Estimated by a model fitted to DFT

P63/mmc TlInS2(10-12) on Pm-3m KMgH3(110) / ML-estimated r2SCAN+rVV10 / work of separation: 0.8 J/m²
Cs2SnCl6(110)/La2Hf2O7(110) stack / ML-estimated r2SCAN+rVV10 / work of separation: 0.54 J/m²
CoS2(100)/SiO2(001) [P41212] stack / ML-estimated r2SCAN+rVV10 (remark: this method failed a lab check: work of separation) / work of separation: 0.85 J/m²
FeB(110)/Al(111) stack / ML-estimated r2SCAN+rVV10 / work of separation: 3.09 J/m²
P4/mmm MnPd(110) on F-43m TiNiSn(110) / ML-estimated r2SCAN+rVV10 (remark: this method failed a lab check: work of separation) / work of separation: 3.2 J/m²
HfTe2(0001)/hexagonal BN(0001) stack / ML-estimated r2SCAN+rVV10 (remark: this method failed a lab check: work of separation) / work of separation: 0.35 J/m²
Nb(111)/InNbO4(010) stack / ML-estimated r2SCAN+rVV10 (remark: this method failed a lab check: work of separation) / work of separation: 2.7 J/m²
SmRh(110)/B(11-20) stack / ML-estimated r2SCAN+rVV10 (remark: this method failed a lab check: work of separation) / work of separation: 3.63 J/m²
Co2MnAl(111)/CoAl(110) stack / ML-estimated r2SCAN+rVV10 / work of separation: 4.23 J/m²
Zr3AlN(021)/NiTe2(0001) stack / ML-estimated r2SCAN+rVV10 / work of separation: 2.13 J/m²
IrGe4(10-10)/CoSi2(111) stack / ML-estimated r2SCAN+rVV10 / work of separation: 2.46 J/m²
Fd-3m HfMo2(111) on Fm-3m AgCl(100) / ML-estimated r2SCAN+rVV10 (remark: this method failed a lab check: work of separation) / work of separation: 2.87 J/m²